Estimates for ideal, clean interfaces

Q: What does ML-predicted r²SCAN+rVV10 give for P6_222 NbSi2(10-10) on top of Pm-3m TaIr3(100)?
A: The work of interfacial separation is 5.03 J/m^2.

Q: What does ML-predicted r²SCAN+rVV10 give for Fm-3m YB12(111) on top of I4/mmm Pa(101)?
A: The work of interfacial separation is 5.33 J/m^2.

Q: What does ML-predicted r²SCAN+rVV10 give for Pm-3m Sr3SnO(100) on top of P2_1/c Pd7Se2(10-1)?
A: The work of interfacial separation is 2.42 J/m^2.

Q: What does ML-predicted r²SCAN+rVV10 give for Fm-3m ScSe(100) on top of R-3m CdCN2(11-20) (remark: this method failed a lab check: work of separation)?
A: The work of interfacial separation is 1.04 J/m^2.

Q: What does ML-predicted r²SCAN+rVV10 give for P4/mbm Mo3B2(110) on top of R-3c LaCuO3(11-20)?
A: The work of interfacial separation is 5.21 J/m^2.

Q: What does ML-predicted r²SCAN+rVV10 give for Cmcm YGe3(010) on top of P6/mmm LaGa2(10-12)?
A: The work of interfacial separation is 2.25 J/m^2.

Task: estimate the ML-predicted r²SCAN+rVV10 result for Fm-3m Pt(111) on top of Pnma Ni2Si(101).
Answer: work of interfacial separation 4.29 J/m^2

Q: What does ML-predicted r²SCAN+rVV10 give for Fm-3m SrSe(100) on top of R-3m Bi2Te3(0001)?
A: The work of interfacial separation is 0.31 J/m^2.

Task: estimate the ML-predicted r²SCAN+rVV10 result for an AgMg(110) coating on NiSi(111) (MnP type) (remark: this method has passed no lab check, and failed one on pairs that react).
Answer: work of separation (WoS) 2.33 J/m^2

Task: estimate the ML-predicted r²SCAN+rVV10 result for P6_3/mmc Hf(10-11) on top of P6_3/mmc Er(0001).
Answer: work of interfacial separation 2.96 J/m^2

Task: estimate the ML-predicted r²SCAN+rVV10 result for P6_3mc CuI(10-10) on top of F-43m InP(111)A.
Answer: work of interfacial separation 0.59 J/m^2

Task: estimate the ML-predicted r²SCAN+rVV10 result for Pnma GdAlO3(001) on top of F-43m LuNiSb(110).
Answer: work of interfacial separation 1.15 J/m^2

Q: What does ML-predicted r²SCAN+rVV10 give for a Cu(001) coating on YF3(111) (β-YF3 type) (remark: this method failed a lab check: a work of adhesion's change between two substrates)?
A: The work of separation (WoS) is 0.6 J/m^2.

Task: estimate the ML-predicted r²SCAN+rVV10 result for P6_3/mmc Re(0001) on top of P4/mmm CoPt(101).
Answer: work of interfacial separation 5.16 J/m^2

Task: estimate the ML-predicted r²SCAN+rVV10 result for P4_2/mnm TaO2(110) on top of P4/mbm Hf3Si2(100).
Answer: work of interfacial separation 3.56 J/m^2

Q: What does ML-predicted r²SCAN+rVV10 give for R-3m AgScO2(01-12) on P-3m1 MgCl2(0001)?
A: The work of interfacial separation is 0.29 J/m^2.

Q: What does ML-predicted r²SCAN+rVV10 give for Pm-3m TiTc(111) on top of I4/mmm Bi2O2Te(103) (remark: this method failed a lab check: work of separation)?
A: The work of interfacial separation is 3.07 J/m^2.

Q: What does ML-predicted r²SCAN+rVV10 give for Pbam Ru5Si3(110) on top of P31c Si3N4(10-10) (remark: this method failed a lab check: work of separation)?
A: The work of interfacial separation is 2.37 J/m^2.

Task: estimate the ML-predicted r²SCAN+rVV10 result for Fm-3m Yb(110) on top of Im-3m W(100).
Answer: work of interfacial separation 2.31 J/m^2

Q: What does ML-predicted r²SCAN+rVV10 give for Fd-3m PrPt2(100) on top of P6_3/mmc WS2(0001) (remark: this method failed a lab check: work of separation)?
A: The work of interfacial separation is 0.97 J/m^2.

Task: estimate the ML-predicted r²SCAN+rVV10 result for Fm-3m Al(111) on top of Fd-3m YIr2(110).
Answer: work of interfacial separation 4.21 J/m^2

Task: estimate the ML-predicted r²SCAN+rVV10 result for Pm-3m SrHg(111) on top of Pm-3n V3Sb(110).
Answer: work of interfacial separation 2.43 J/m^2

Task: estimate the ML-predicted r²SCAN+rVV10 result for Pm-3m ThTe(111) on top of Fm-3m Co2FeSi(100).
Answer: work of interfacial separation 3.65 J/m^2

Q: What does ML-predicted r²SCAN+rVV10 give for I4/mcm W5Si3(101) on top of I4/mcm Mo5Ge3(101)?
A: The work of interfacial separation is 5.23 J/m^2.

Task: estimate the ML-predicted r²SCAN+rVV10 result for P6_3/mmc Ti3AlC2(0001) on top of Pnma BaCu2S2(100) (remark: this method failed a lab check: work of separation).
Answer: work of interfacial separation 3.58 J/m^2

Task: estimate the ML-predicted r²SCAN+rVV10 result for R-3m Bi(01-12) on top of Pm-3m MgPd(110).
Answer: work of interfacial separation 1.42 J/m^2

Task: estimate the ML-predicted r²SCAN+rVV10 result for Pm-3m PrMg(100) on P63/mmc Ti(10-11).
Answer: work of interfacial separation 2.57 J/m^2

Q: What does ML-predicted r²SCAN+rVV10 give for Pm-3m ZrRu(111) on Fm-3m TiC(100)?
A: The work of interfacial separation is 3.11 J/m^2.

Task: estimate the ML-predicted r²SCAN+rVV10 result for P6_3/mmc BN(0001) on top of Pnnm InS(010).
Answer: work of interfacial separation 0.23 J/m^2

Q: What does ML-predicted r²SCAN+rVV10 give for P6_3/mmc InGaO3(0001) on top of I4_1/amd TbPO4(110)?
A: The work of interfacial separation is 0.92 J/m^2.

Task: estimate the ML-predicted r²SCAN+rVV10 result for I4/mmm NbPd3(112) on top of Cmmm Ta5B6(010).
Answer: work of interfacial separation 4.94 J/m^2

Q: What does ML-predicted r²SCAN+rVV10 give for Pm-3m SrMg(111) on P-421c Pd4Se(100)?
A: The work of interfacial separation is 3.5 J/m^2.